Learned estimates of DFT results (not simulated directly)

ML-r2SCAN+rVV10 shifted to the HSE06 gap run on tetragonal Br2O4 (No. 136) finished: Abbe number = 8.7
ML-r2SCAN+rVV10 shifted to the HSE06 gap run on monoclinic CdNpO2(TeO3)2 (No. 12) finished: Abbe number = 29.1
ML-r2SCAN+rVV10 shifted to the HSE06 gap run on orthorhombic Cs2PtI3Cl (No. 38) finished: Abbe number = 17.5
ML-r2SCAN shifted to the HSE06 gap+SOC run on Al(NH3)2Br3 (C2/m) finished: Abbe number = 36.7